Ba2 Cr1 In1 Te5 (Cmc2_1) by ML-DFT-r2SCAN -> incompressibility 30.7 GPa
Sb4Se96 glass by ML-r²SCAN+rVV10 (remark: a learned potential made the glass) -> mass per unit volume 4.29 g/cm³
Ag(001)/SrSnO3(001) by ML-r²SCAN+rVV10 with HSE06 band edges -> n-type SBH 0.44 eV
Fe2Co5Ni (I4/mmm) by ML-DFT-r2SCAN -> unscreened plasma frequency 6.64 eV
41.1HfO2–14.3Y2O3–24TiO2–20.6SiO2 glass (mol%) by ML-r²SCAN+rVV10 (remark: a learned potential made the glass) -> mass per unit volume 6.05 g/cm³
CaP2F8 (C2/m), (001) surface, from the bulk band edges by ML-r²SCAN+rVV10 -> IP 7.61 eV
Cd2 Na3 O6 Rh1 (C2/m) by ML-DFT-HSE06 -> predicted energy band gap 1.03 eV
In4 Mo1 O9 Sr2 (P31m) by ML-r²SCAN+rVV10 -> shear modulus 34.6 GPa
Ca3 Mg9 O24 Zn4 (I-42d) by ML-r²SCAN, quasi-harmonic to first order -> mean linear thermal expansion coefficient at room temperature from r2SCAN 8.7 10⁻⁶/K
Al3Sc(111)/MgTiO3(10−14) by ML-r²SCAN+rVV10 with HSE06 band edges -> n-type SBH 0.79 eV
β-In0.25Ga1.75O3/β-AlIn0.25Ga0.75O3 heterojunction, coherently strained to (−201)-oriented β-AlGaO3 by an ML model of a dielectric-dependent hybrid + spin-orbit coupling (remark: this method failed a lab check) -> ΔEv (β-In0.25Ga1.75O3 relative to β-AlIn0.25Ga0.75O3) 0.21 eV
Ra2Cu(OH)6 (P21/c) by ML-HSE06, on the structure from r²SCAN+U -> high-frequency dielectric constant 3.01
β-Al1.25Ga0.75O3/β-Al0.75In0.5Ga0.75O3 heterojunction, coherently strained to (010)-oriented β-In0.5Ga1.5O3 by an ML model of a dielectric-dependent hybrid + spin-orbit coupling (remark: this method failed a lab check) -> ΔEc (β-Al0.75In0.5Ga0.75O3 relative to β-Al1.25Ga0.75O3) -1.05 eV
71.2CaO–22.7Y2O3–6.1ZrO2 glass (mol%) by ML-DFT-r2SCAN (remark: a learned potential made the glass) -> static k value 16.0
As1 Au1 O1 Se1(10-1) surface (P2_1) by ML-RPBE -> RPBE-calculated hydrogen adsorption energy ΔE_H* 0.53 eV
K3 N6 Np1 Pa2 (C2/m), V_{N} by ML-r²SCAN with HSE06 band edges (remark: further charges may be stable) -> (0/-1) CTL above the VBM 2.43 eV